Estimates for ideal, clean interfaces

Formula & Theory & Remark & Work of separation [J/m²] \\
\hline
Sr$_{3}$V$_{2}$O$_{8}$(0001) deposited on K$_{2}$SO$_{4}$(100) & ML-predicted r2SCAN+rVV10 & - & 0.8 \\
P4/mmm MnGa(001) on Fm-3m NaBr(100) & ML-predicted r2SCAN+rVV10 & this method failed a lab check: work of separation & 0.37 \\
TmAu(110) deposited on Nb$_{2}$Se$_{3}$(10$\bar{1}$) & ML-predicted r2SCAN+rVV10 & - & 1.82 \\
ScS(100) deposited on YTaO$_{4}$(001) & ML-predicted r2SCAN+rVV10 & this method failed a lab check: work of separation & 1.63 \\
Pd$_{2}$Si(10$\bar{1}$0) deposited on BeSe(111)A & ML-predicted r2SCAN+rVV10 & this method failed a lab check: work of separation & 1.21 \\
P63/mmc Mg(0001) on R-3m CuGaO2(01-12) & ML-predicted r2SCAN+rVV10 & this method failed a lab check: work of separation & 0.91 \\
IrO$_{2}$(100) deposited on Ta(110) & ML-predicted r2SCAN+rVV10 & - & 5.72 \\
Pt$_{5}$Se$_{4}$(001) deposited on CoAl(110) & ML-predicted r2SCAN+rVV10 & - & 2.12 \\
TmMg(110) deposited on InTaO$_{4}$(010) & ML-predicted r2SCAN+rVV10 & this method failed a lab check: work of separation & 2.74 \\
CdCl$_{2}$(0001) deposited on Sm$_{2}$O$_{2}$S(01$\bar{1}$1) & ML-predicted r2SCAN+rVV10 & - & 0.34 \\
LaMg(100) deposited on rhombohedral BaTiO$_{3}$(11$\bar{2}$0) & ML-predicted r2SCAN+rVV10 & this method failed a lab check: work of separation & 1.84 \\
FePd(101) deposited on Fe$_{3}$Al$_{2}$Si$_{4}$(001) & ML-predicted r2SCAN+rVV10 & - & 3.62 \\